Surrogate-model predictions for known or invented materials

1. orthorhombic GdTcIr4Pb3 in No. 25: ML-r²SCAN magnetization M 0.002 Bohr magnetons per atom
2. Cs2S2O6 in P42/m: ML-r2SCAN+rVV10 magnetization M 0.000 Bohr magnetons per atom
3. hexagonal Zr6Sn4BiSb3 in No. 194: ML-r2SCAN+rVV10 magnetization M 0.000 Bohr magnetons per atom
4. rhombohedral NdSc8Te3P3S3 in No. 166: ML-r²SCAN (remark: 4f moments left out) magnetization M 0.000 Bohr magnetons per atom